Machine-learning estimates, not calculations

4H-SiC, interstitial Zr atom carrying total charge +2 / surrogate r2SCAN / long-range migration barrier: 2.32 eV
In2O3, Ti(i) in charge state +2, bixbyite / ML-predicted HSE06 / migration barrier: 1.59 eV
monoclinic HfO2, As_O-V_O pair in charge state -1 / estimated HSE06 / kinetic barrier to long-range diffusion: 3.33 eV
ZrSiO4 (I41/amd), migration of interstitial nitrogen, zircon-type, charge -1 / surrogate r2SCAN / rate-limiting migration barrier: 1.26 eV
InGaAs2 (P-4m2), Nb interstitial in charge state +2, ordered zinc-blende / surrogate r2SCAN / migration enthalpy: 1.12 eV
Y2O3 (Ia-3), vacancy-mediated Nb diffusion, bixbyite, on Y's site, paired with a vacancy of Y, charge -2 / ML-r2SCAN / rate-limiting migration barrier: 3.17 eV
ZrO2 (P42/nmc), chlorine hopping via vacancies, tetragonal, on O's site, paired with a vacancy of O, charge +3 / surrogate r2SCAN / energy barrier for diffusion (excluding formation): 1.33 eV
silicon, Sc_Si with a neighbouring V_Si with charge -2 / surrogate HSE06 / migration barrier: 2.19 eV
GeO2 (P3121), interstitial B atoms with charge 0, α-quartz / ML-r2SCAN / kinetic barrier to long-range diffusion: 1.97 eV
YF3, Au(i) in charge state -1, orthorhombic / estimated r2SCAN / migration enthalpy: 0.93 eV
TiO2 (I41/amd), mobile interstitial F carrying total charge -1, anatase / ML-predicted r2SCAN / migration barrier: 0.58 eV
C (Fd-3m), Ag_int in the +1 charge state, diamond-cubic / ML-estimated r2SCAN / migration barrier: 2.38 eV